Predictions of a model fitted to DFT for real and hypothetical materials (not simulated directly).

At the ML-DFT-r2SCAN level, Li<sub>7</sub>NbO<sub>6</sub> [R3] (for T = 300 K) shows a four phonon percent of heat carrying phonons scattering of 9.